Neural-network predictions:

Crystal	Space group	Functional	Hole density of states mass [m_e]
C6H18B10O2	P-1	ML-r2SCAN+rVV10	9.9
lanthanum dioxymonocyanamide	#64	ML-r2SCAN	6.2
Ga2GeCl8	P21	ML-r2SCAN+rVV10	6.9
Rb2CuVO4	P21/m	ML-r2SCAN	13.1
Tl4La3YO8	R-3m	ML-r2SCAN+rVV10	1.05
RbVCl₆	#148	ML-r2SCAN	6.7
tantalum oxytrifluoride	#113	ML-r2SCAN+rVV10	7.6
C₁₄H₁₀BrN₃O₃	#1	ML-r2SCAN+rVV10	7.8